{"compound": "monoclinic Sr5MgNb2O9", "space_group": "P2/m", "method": "ML-HSE06", "predicted band gap [eV]": 0.92}
{"compound": "TiNiAs2", "space_group": "P4/nmm", "method": "ML-HSE06", "predicted band gap [eV]": 0.00}